Estimated by a model fitted to DFT

{"formula": "fcc copper(111) with a tetragonal molybdenum disilicide (101) overlayer", "xc": "surrogate r2SCAN+rVV10", "work of separation [J/m²]": 3.5}
{"formula": "cubic lanthanum nitride (100) with a rhombohedral KLaO2(10-14) overlayer", "xc": "surrogate r2SCAN+rVV10", "work of separation [J/m²]": 1.4}
{"formula": "hexagonal Ta2GaC(0001) with a tetragonal Hf2Ge(211) overlayer", "xc": "surrogate r2SCAN+rVV10", "work of separation [J/m²]": 4.5}
{"formula": "Ta-terminated tantalum nitride (0001) (tungsten carbide type)/iridium(111) interface", "xc": "surrogate r2SCAN+rVV10", "remark": "this method has passed no lab check, and failed one on pairs that react", "work of separation [J/m²]": 6.5}
{"formula": "orthorhombic chrome carbide (101) with a hexagonal vanadium aluminum carbide (10-10) overlayer", "xc": "surrogate r2SCAN+rVV10", "work of separation [J/m²]": 4.6}
{"formula": "tetragonal zinc germanium phosphide (110) with an orthorhombic Ag3Sn(100) overlayer", "xc": "surrogate r2SCAN+rVV10", "remark": "this method failed a lab check: work of separation", "work of separation [J/m²]": 1.2}
{"formula": "cubic tantalum carbide (100) with a B27-TiB(101) overlayer", "xc": "surrogate r2SCAN+rVV10", "work of separation [J/m²]": 3.4}
{"formula": "cubic niobium nitride (100) with a hexagonal Ta3AlC2(0001) overlayer", "xc": "surrogate r2SCAN+rVV10", "work of separation [J/m²]": 3.2}
{"formula": "P4/nmm LaOF(100) on R-3m CuGaO2(01-12)", "xc": "surrogate r2SCAN+rVV10", "work of separation [J/m²]": 0.8}
{"formula": "monoclinic arsenic telluride (100) with an α-Ta(100) overlayer", "xc": "surrogate r2SCAN+rVV10", "remark": "this method failed a lab check: work of separation", "work of separation [J/m²]": 3.6}
{"formula": "orthorhombic Na3AgO2(001) with a tetragonal lanthanum copper oxysulfide (001) overlayer", "xc": "surrogate r2SCAN+rVV10", "work of separation [J/m²]": 1.7}
{"formula": "tetragonal Y2BiO2(101) with a Td-WTe2(001) overlayer", "xc": "surrogate r2SCAN+rVV10", "work of separation [J/m²]": 0.7}
{"formula": "P6/mmm YCu5(10-10) on Fm-3m TbAs(100)", "xc": "surrogate r2SCAN+rVV10", "work of separation [J/m²]": 2}
{"formula": "hexagonal zinc(0001) with a body-centered tetragonal indium(001) overlayer", "xc": "surrogate r2SCAN+rVV10", "work of separation [J/m²]": 1}
{"formula": "B-type pentoxide-type niobium pentoxide (110)/gold(111) interface", "xc": "surrogate r2SCAN+rVV10", "remark": "this method failed a lab check: a work of adhesion's change between two substrates", "work of separation [J/m²]": 0.7}
{"formula": "P4/mmm BaNb7O9(001) on Pm-3m MgAu(100)", "xc": "surrogate r2SCAN+rVV10", "work of separation [J/m²]": 1.3}
{"formula": "bcc sodium(100) with a tetragonal tantalum dioxide (110) overlayer", "xc": "surrogate r2SCAN+rVV10", "work of separation [J/m²]": 0.9}
{"formula": "cubic TbHg(110) with a fluorite-type PtIn2(110) overlayer", "xc": "surrogate r2SCAN+rVV10", "work of separation [J/m²]": 2.1}
{"formula": "orthorhombic YCuS2(100) with a Cu3Au-type PaIr3(100) overlayer", "xc": "surrogate r2SCAN+rVV10", "remark": "this method failed a lab check: work of separation", "work of separation [J/m²]": 2.2}
{"formula": "cubic magnesium sulfide (100) with a tetragonal Sr2ZnN2(001) overlayer", "xc": "surrogate r2SCAN+rVV10", "work of separation [J/m²]": 0.9}
{"formula": "FeB-type hafnium monosilicide (210)/titanium(0001) interface", "xc": "surrogate r2SCAN+rVV10", "remark": "this method has passed no lab check, and failed one on pairs that react", "work of separation [J/m²]": 3.8}
{"formula": "tetragonal Nb5Se4(100) with a tetragonal Ti5Si4(001) overlayer", "xc": "surrogate r2SCAN+rVV10", "work of separation [J/m²]": 1.8}
{"formula": "P63/mmc La(0001) on R-3m Ba3Nb2O8(0001)", "xc": "surrogate r2SCAN+rVV10", "remark": "this method failed a lab check: work of separation", "work of separation [J/m²]": 0.7}
{"formula": "Pt(111) on N-ended Ta2N(−12−11) (ε-Fe2N structure)", "xc": "surrogate r2SCAN+rVV10", "remark": "this method has passed no lab check, and failed one on pairs that react", "work of separation [J/m²]": 4.2}